Estimated by a model fitted to DFT

* TiRe(110) on top of BaMoO4(112): ML-predicted r²SCAN+rVV10 (remark: this method failed a lab check: work of separation) work of separation 2.1 J/m²